## Hf2S (C2/m), (001) surface
ML-r2SCAN+rVV10 results
work function: 3.63 eV

## tetragonal LaPdBi<sub>2</sub> (P4/nmm), (111)-oriented surface
ML-r2SCAN+rVV10 results
work function: 3.92 eV